Formula & Space group & System & Method & Remark & Result \\
\hline
Mg4In3Si8O24 & P2 & - & ML-r2SCAN & - & ħω_p 1.0 eV \\
amorphous Si53Mg30Sr17 oxynitride with 58% N & - & - & ML-r2SCAN+rVV10 & a learned potential made the glass & Young's modulus of elasticity 129 GPa \\
CdNi3Br6Cl2 & I4/mmm & - & ML-r2SCAN+U+rVV10 & - & hole eff. mass 1.7 m0 \\
non-crystalline GaLaO$_x$N$_y$ (Ga:La = 87:13, O:N = 81:19) & - & - & ML-r2SCAN & a learned potential made the glass & formation energy E$_f$ -2.1 eV/atom \\
amorphous In6Sn84Se10 & - & - & ML-r2SCAN+rVV10 & a learned potential made the glass & Young's modulus of elasticity 44 GPa \\
Ni$_2$CoO & P6$_3$/mmc & (10$\bar{1}$1) surface & ML-r2SCAN & - & workfunction 4.6 eV \\
CrV$_4$C$_4$ & Cm & neutral carbon vacancy, C-rich & ML-r2SCAN & - & formation energy E$_f$ 0.8 eV \\
HfSiO$_4$ & I4$_1$/amd & substitutional iron on the hafnium site & ML-PBE0 & further charges may be stable & trap level E$_t$ − E$_v$ (0/+) 0.4 eV \\
Sr$_3$Ni$_3$Zn & Cmcm & - & ML-r2SCAN+rVV10 & - & formation energy 0.0 eV/atom \\
Ba$_5$Si$_2$N$_6$ & P2$_1$2$_1$2$_1$ & substitutional cobalt on the silicon site & ML-r2SCAN with HSE06 band edges & further charges may be stable & trap level E$_t$ − E$_v$ (-/0) 1.5 eV \\
two-layer TaPt$_2$Se$_3$ & - & - & ML-r2SCAN+rVV10 & this method failed a lab check & work of separation 0.38 J/m^2 \\
V2FeSi & P42/mmc & (111) surface & ML-r2SCAN & - & workfunction 4.1 eV \\
CuIn$_2$AsSe$_2$ & I$\bar{4}$m2 & neutral selenium vacancy, Se-rich & ML-r2SCAN & - & formation energy E$_f$ 2.6 eV \\
C$_{10}$H$_{22}$O$_2$Sn & P$\bar{1}$ & - & ML-HSE06 & - & estimated electronic band gap 5.1 eV \\
MoAuAl & I4$_1$md & - & ML-HSE06 & - & estimated electronic band gap 0.0 eV \\
NaScO2 & P63/mmc & - & ML-r2SCAN+rVV10 & - & bulk elastic modulus 118 GPa \\
K6NbP2Cl12F6 & P3 & - & ML-r2SCAN+rVV10 & - & estimated electronic band gap 1.3 eV \\
Cu$_8$Sc & I4/mmm & (301) surface & an ML model of the study of adsorption in HSE06 (starting from r2SCAN's structures) & - & adsorption energy E$_{ads}$ of H at the HSE06 level -0.5 eV \\
C$_8$H$_6$AgF$_6$N$_4$As & Fdd2 & - & ML-r2SCAN+rVV10 & - & formation energy -0.6 eV/atom \\
InHS & C2/m & hydrogen vacancy, in the growth that favours it most & ML-r2SCAN with HSE06 band edges & further charges may be stable & energy of defect formation with the Fermi level at the gap centre 0.8 eV \\
FeRh5Ru4 & P4/mmm & - & ML-r2SCAN & - & bulk elastic modulus 284 GPa \\
Hf & P6$_3$/mmc & Sc as a dilute alloying solute & ML-r2SCAN & - & solution energy relative to the elemental solute 0.0 eV \\
non-crystalline Sn$_{0.6}$In$_{0.4}$O$_{1.8}$ & - & - & ML-r2SCAN+rVV10 & a learned potential made the glass & ΔE$_f$ -1.8 eV/atom \\
Sr$_2$AgI$_3$ & P2$_1$/m & (10$\bar{1}$) surface & ML-r2SCAN & - & E$_{vac}$ − E$_{VBM}$ 4.1 eV \\
MgS & R3m & (11-20) surface, from the bulk band edges & ML-r2SCAN+rVV10 & - & E$_{vac}$ − E$_{VBM}$ 6.9 eV \\
Cu$_2$CoScO$_5$ & C2/m & - & ML-r2SCAN+U & - & hole eff. mass 3.2 m0 \\
Hf$_2$Zn$_8$InIr$_9$ & Pmma & - & ML-r2SCAN & - & bulk elastic modulus 215 GPa \\
Ca$_2$LaMn$_{12}$Al$_{24}$ & P31m & - & ML-r2SCAN & - & ρ(300 K) 92 uOhm cm \\
PbSn$_x$Ti$_{1-x}$O$_3$ (x = 0.75)/KNbO$_3$ heterostructure, coherently strained to (001)-oriented LaGa$_{0.5}$Sc$_{0.5}$O$_3$ & - & - & an ML model of a dielectric-dependent hybrid with spin–orbit coupling & this method failed a lab check & valence band offset E$_v$(PbSn$_{0.75}$Ti$_{0.25}$O$_3$) − E$_v$(KNbO$_3$) 0.6 eV \\
interface between ScNiGa$_2$ and InAs(110) & - & - & ML-r2SCAN with HSE06 band edges & this method failed a lab check & E$_c$ − E$_F$ at the interface -0.6 eV \\
InAs/MgS heterostructure, coherently strained to (001)-oriented GaAs & - & - & ML-HSE06 with spin–orbit coupling & this method failed a lab check & valence band offset E$_v$(InAs) − E$_v$(MgS) 2.5 eV \\
Gd3Al5O12 & Ia-3d & Al and Gd on each other's sites, charge: 0 & ML-r2SCAN & - & total energy change on exchanging the positions of two nearby atoms 3.6 eV \\